Machine-learning estimates for real and hypothetical materials (not simulated directly)

ML-r²SCAN with HSE06's shift predicts that melt-quenched amorphous (La2O3)0.667(MgO)0.167(HfO2)0.117(TiO2)0.05 (remark: a learned potential made the glass; this method failed a lab check) has a predicted Tauc gap of 4.87 eV.

ML-r²SCAN with HSE06's shift predicts that amorphous Zr50Si28La22 oxynitride with 45% N (remark: a learned potential made the glass; this method failed a lab check) has a predicted Tauc gap of 3.46 eV.

ML-r²SCAN with HSE06's shift predicts that melt-quenched amorphous Al0.63La0.28Ba0.09O0.853N0.401 (remark: a learned potential made the glass; this method failed a lab check) has a predicted Tauc gap of 3.93 eV.

ML-r²SCAN with HSE06's shift predicts that melt-quenched amorphous (Sc2O3)0.6(Al2O3)0.4 (remark: a learned potential made the glass; this method failed a lab check) has a predicted Tauc gap of 5.65 eV.

ML-r²SCAN with HSE06's shift gives amorphous Mg92Hf8 oxide (remark: a learned potential made the glass; this method failed a lab check) a predicted Tauc gap of 4.56 eV.

ML-r²SCAN with HSE06's shift predicts that amorphous Al71Ti15Hf14 oxide (remark: a learned potential made the glass; this method failed a lab check) has a predicted Tauc gap of 4.38 eV.

ML-r²SCAN with HSE06's shift gives melt-quenched amorphous Ge40Te21Se39 (remark: a learned potential made the glass; this method failed a lab check) a predicted Tauc gap of 0.83 eV.

ML-r²SCAN with HSE06's shift predicts that melt-quenched amorphous (Ta2O5)0.455(Y2O3)0.198(SiO2)0.347 (remark: a learned potential made the glass; this method failed a lab check) has a predicted Tauc gap of 4.96 eV.

ML-r²SCAN with HSE06's shift predicts that melt-quenched amorphous Ga22As53Te25 (remark: a learned potential made the glass; this method failed a lab check) has a predicted Tauc gap of 0.81 eV.

ML-r²SCAN with HSE06's shift predicts that amorphous Sb25S40Se35 (remark: a learned potential made the glass; this method failed a lab check) has a predicted Tauc gap of 1.41 eV.

ML-r²SCAN with HSE06's shift predicts that a-Nb84Si16 (remark: a learned potential made the glass; this method failed a lab check) has a predicted Tauc gap of 2.88 eV.

ML-r²SCAN with HSE06's shift predicts that melt-quenched amorphous Ge6Te35Se59 (remark: a learned potential made the glass; this method failed a lab check) has a predicted Tauc gap of 0.89 eV.

ML-r²SCAN with HSE06's shift predicts that melt-quenched amorphous La11As56Te22S11 (remark: a learned potential made the glass; this method failed a lab check) has a predicted Tauc gap of 0.95 eV.

ML-r²SCAN with HSE06's shift gives melt-quenched amorphous Si0.58Zr0.33Al0.09O0.839N0.744 (remark: a learned potential made the glass; this method failed a lab check) a predicted Tauc gap of 3.72 eV.

ML-r²SCAN with HSE06's shift gives amorphous Li42Sn22Ni20Al16 oxide (remark: a learned potential made the glass; this method failed a lab check) a predicted Tauc gap of 3.52 eV.

ML-r²SCAN with HSE06's shift predicts that melt-quenched amorphous Si15Sb18Te67 (remark: a learned potential made the glass; this method failed a lab check) has a predicted Tauc gap of 0.88 eV.

ML-r²SCAN with HSE06's shift predicts that melt-quenched amorphous In16Ge69Te15 (remark: a learned potential made the glass; this method failed a lab check) has a predicted Tauc gap of 0.27 eV.

ML-r²SCAN with HSE06's shift gives melt-quenched amorphous La0.86Al0.14O1.39N0.073 (remark: a learned potential made the glass; this method failed a lab check) a predicted Tauc gap of 3.86 eV.

ML-r²SCAN with HSE06's shift gives melt-quenched amorphous (MgO)0.433(SiO2)0.398(Al2O3)0.17 (remark: a learned potential made the glass; this method failed a lab check) a predicted Tauc gap of 5.70 eV.

ML-r²SCAN with HSE06's shift predicts that melt-quenched amorphous Si0.78Ga0.17Y0.05O0.83N0.707 (remark: a learned potential made the glass; this method failed a lab check) has a predicted Tauc gap of 4.65 eV.

ML-r²SCAN with HSE06's shift gives melt-quenched amorphous As8Se21S71 (remark: a learned potential made the glass; this method failed a lab check) a predicted Tauc gap of 2.09 eV.

ML-r²SCAN with HSE06's shift gives melt-quenched amorphous (SiO2)0.584(B2O3)0.221(Al2O3)0.078(ZrO2)0.117 (remark: a learned potential made the glass; this method failed a lab check) a predicted Tauc gap of 6.11 eV.

ML-r²SCAN with HSE06's shift predicts that amorphous Si56Ge44 oxynitride with 47% N (remark: a learned potential made the glass; this method failed a lab check) has a predicted Tauc gap of 4.11 eV.

ML-r²SCAN with HSE06's shift predicts that melt-quenched amorphous In37Bi14Te49 (remark: a learned potential made the glass; this method failed a lab check) has a predicted Tauc gap of 0.67 eV.